crystal; space group; theory; efficiency of an ideal solar cell 0.5 μm thick by direct absorption [%]
monoclinic Rb₂Cu₃F₈; No. 12; ML-r2SCAN shifted to the HSE06 gap; 0
tetragonal SrCo₂P₂O₈; No. 142; ML-r2SCAN+U shifted to the HSE06 gap; 0